Estimated by a model fitted to DFT

compound	theory	remark	work of separation [J m⁻²]
MgAg (100) on LiO (10-12)	ML-estimated r2SCAN+rVV10	this method failed a lab check: work of separation	5.04